| Compound | Space group | Functional | Result |
|---|---|---|---|
| SrSn3Si2 | P6/mmm | ML-r²SCAN | ΔH<sub>f</sub> -0.05 eV per atom |
| Hg<sub>2</sub>ZnSe<sub>6</sub> | P2<sub>1</sub>/c, #14 | ML-r2SCAN+rVV10 | shear modulus μ 13.3 GPa |